Estimates, from a fitted model

For each compound: ML-estimated melting point [K]; ML-estimated shear modulus G [GPa]; ML-estimated bulk modulus B [GPa]; ML-estimated thermal conductivity [W m⁻¹ K⁻¹]; ML-estimated Debye temperature [kelvins]
Ru2GeO4, 1600, 64, 199, 7.4, 429
SrGa2Si2 (#164), 1200, 43.0, 64, 6.7, 365
KBe, 710, 5.7, 11.6, 28.6, 209
Cs3GdI6 (#225), 930, 5.2, 10.9, 0.56, 98.9
Rb2HfI6, 990, 6.3, 12.1, 0.497, 108
Rb3Sn, 700, 3.76, 9.4, 0.62, 111
Ni3O, 1400, 65, 184, 24.2, 385
CeC, 2100, 40.4, 88, 10.6, 286